Estimated by a model fitted to DFT

| compound | symmetry | case | theory | remark | result |
|---|---|---|---|---|---|
| monoclinic hafnium oxide | P2₁/c | calcium substituting for hafnium adjacent to carbon substituting for hafnium | ML-predicted DFT-HSE06 | shallow levels aren't counted | transition level above valence band (-2/-4) 4.68 eV |
| wurtzite GaN | P63mc | La on Ga's site next to interstitial Cu | ML-predicted DFT-HSE06 | shallow levels aren't counted | transition level above valence band (+1/-1) 3.09 eV |